Estimated by a model fitted to DFT

Calculations on P63/mmc Os(10-10) on Fm-3m Ac(100) with estimated r²SCAN+rVV10 yield an interface separation energy of 3.6 J/m².

With estimated r²SCAN+rVV10, we obtain for a film of YPO$_{4}$ (100) (I4$_{1}$/amd) on CaH$_{2}$ (001) (Pnma) an interface separation energy of 1.3 J/m².

Calculations on Fm-3m TbTe(100) on Cmcm TaB(010) with estimated r²SCAN+rVV10 yield an interface separation energy of 2.34 J/m².

With estimated r²SCAN+rVV10, we obtain for the Ca (001)/Hf-terminated SrHfO$_{3}$ (101) (orthorhombic perovskite structure) interface (remark: this method failed a lab check: a work of adhesion's change between two substrates) a work of interfacial separation per unit area of 1.15 J/m².

Calculations on P63/mmc Ta2GaC(0001) on Cmce P(010) with estimated r²SCAN+rVV10 (remark: this method failed a lab check: work of separation) yield an interface separation energy of 2.95 J/m².

With estimated r²SCAN+rVV10, we obtain for Pm-3m ZrIr3(100) on Pm-3n W(100) an interface separation energy of 6.2 J/m².

With estimated r²SCAN+rVV10, we obtain for R-3m RbSmS2(0001) on I4/mmm Ba2ZrO4(001) an interface separation energy of 0.23 J/m².

With estimated r²SCAN+rVV10, we obtain for a film of TiB (001) (Pnma) on MgSiAs$_{2}$ (001) (I$\bar{4}$2d) (remark: this method failed a lab check: work of separation) an interface separation energy of 2.85 J/m².

With estimated r²SCAN+rVV10, we obtain for a film of Tc (0001) (P6$_{3}$/mmc) on PtGe$_{2}$ (010) (Pnnm) an interface separation energy of 3.13 J/m².

With estimated r²SCAN+rVV10, we obtain for a film of Co (100) (Fm$\bar{3}$m) on ZrTe (11$\bar{2}$0) (P$\bar{6}$m2) an interface separation energy of 2.53 J/m².

With estimated r²SCAN+rVV10, we obtain for a film of NiAs (10$\bar{1}$1) (P6$_{3}$/mmc) on Rh (111) (Fm$\bar{3}$m) an interface separation energy of 3.52 J/m².

Calculations on Pd(001) on NiGe(011) (MnP structure) with estimated r²SCAN+rVV10 (remark: this method has passed no lab check, and failed one on pairs that react) yield a work of interfacial separation per unit area of 3.49 J/m².

With estimated r²SCAN+rVV10, we obtain for a film of Ta$_{4}$AlC$_{3}$ (0001) (P6$_{3}$/mmc) on Nb$_{3}$Sn (100) (Pm$\bar{3}$n) an interface separation energy of 4.28 J/m².

Calculations on a film of Pt (100) (Fm$\bar{3}$m) on BaWO$_{4}$ (001) (I4$_{1}$/a) with estimated r²SCAN+rVV10 (remark: this method failed a lab check: work of separation) yield an interface separation energy of 0.84 J/m².

With estimated r²SCAN+rVV10, we obtain for P63/mmc GaSe(0001) on Pn-3m SiC2N4(110) an interface separation energy of 0.06 J/m².

Calculations on Fd-3m LuIr2(100) on Pnma Cr3C(011) with estimated r²SCAN+rVV10 yield an interface separation energy of 4.63 J/m².

Calculations on Pnma HfSi(210) on P21/m ZrSe3(001) with estimated r²SCAN+rVV10 (remark: this method failed a lab check: work of separation) yield an interface separation energy of 1.05 J/m².

Calculations on a film of Nb$_{3}$Ge (100) (Pm$\bar{3}$n) on SrCl$_{2}$ (110) (Fm$\bar{3}$m) with estimated r²SCAN+rVV10 (remark: this method failed a lab check: work of separation) yield an interface separation energy of 0.76 J/m².

With estimated r²SCAN+rVV10, we obtain for a film of SnWO$_{4}$ (010) (Pnna) on CaPtF$_{6}$ (01$\bar{1}$2) (R$\bar{3}$) an interface separation energy of 0.37 J/m².

Calculations on a film of HoHg (100) (Pm$\bar{3}$m) on Zr$_{2}$Ni (101) (I4/mcm) with estimated r²SCAN+rVV10 yield an interface separation energy of 2.97 J/m².

Calculations on a film of NbAs (001) (I4$_{1}$md) on BaI$_{2}$ (101) (Pnma) with estimated r²SCAN+rVV10 (remark: this method failed a lab check: work of separation) yield an interface separation energy of 0.93 J/m².

Calculations on a film of CuAl$_{2}$ (211) (I4/mcm) on AuSn (10$\bar{1}$0) (P6$_{3}$/mmc) with estimated r²SCAN+rVV10 yield an interface separation energy of 1.68 J/m².

Calculations on a film of Au (110) (Fm$\bar{3}$m) on Ga$_{2}$O$_{3}$ (01$\bar{1}$2) (R$\bar{3}$c) with estimated r²SCAN+rVV10 (remark: this method failed a lab check: work of separation) yield an interface separation energy of 1.08 J/m².

With estimated r²SCAN+rVV10, we obtain for a film of YPt$_{3}$ (100) (Pm$\bar{3}$m) on WSi$_{2}$ (001) (I4/mmm) an interface separation energy of 4.75 J/m².